Estimates, from a fitted model

# ML-estimated bulk modulus [GPa]; ML-estimated enthalpy of formation from the elements [eV atom⁻¹]
La0.53Nd0.47B6: 177 -0.51
Cs3TeH (space group Pm-3m, no. 221): 11.8 -0.86
Mn1.944Sr0.486Fe0.47Ca0.12Al1.98Si3O12: 176 -3.01
TmI4: 13.0 -1.32
Ni0.99In0.01 (space group Fm-3m, no. 225): 185 -0.01
Ta2C3: 314 -0.52
RuBr1.6Cl0.4O: 29.1 -0.73
Zr2InN: 157 -1.20